At the ML-r2SCAN+rVV10 level, melt-quenched amorphous Si0.63Al0.25Ba0.12OxNy (N/(N+O) = 0.27) (remark: a learned potential made the glass) shows a ρ of 3.14 g/cm^3.